Estimates from a network trained on simulations for materials that may not exist (not simulated directly)

K$_{2}$TiH$_{6}$ (P-3m1) by ML-r²SCAN -> refr. index 1.87
amorphous Ge70Al30 oxide by ML-r2SCAN+rVV10 (remark: a learned potential made the glass) -> mean bond length ⟨d⟩ 1.769 Å
RhLa$_{4}$Pt (C2/m) by ML-r²SCAN -> elastic constant C$_{11}$ 49 GPa
Mn$_{3}$PdAl$_{4}$ (Pmmm) by ML-r²SCAN -> DOS at the Fermi level 0.407 per eV per atom